Estimated by a model fitted to DFT

crystal, method, remark, work of separation [J/m²]
Al(111)/Ca3SnO(110) stack, estimated r²SCAN+rVV10, this method failed a lab check: work of separation, 1.07
Nb5N6(0001)/LaH2(111) stack, estimated r²SCAN+rVV10, -, 1.4
I4/mmm WSi2(001) on P42/mnm RuO2(101), estimated r²SCAN+rVV10, -, 3.33
R-3m PtCoO2(01-12) on P6/mmm LaGa2(10-12), estimated r²SCAN+rVV10, -, 2.33
TiW(100) [bcc (100)]/Ca2AsI(10-14) stack, estimated r²SCAN+rVV10, this method failed a lab check: work of separation, 1.27
Zr(10-10)/CoPt(001) stack, estimated r²SCAN+rVV10, -, 5.11
ScAl3N4(010) [wurtzite (11-20)]/BaCu2O2(100) stack, estimated r²SCAN+rVV10, -, 2.15
P4/mbm RbAlF4(001) on Fd-3m Lu2Ti2O7(100), estimated r²SCAN+rVV10, -, 0.22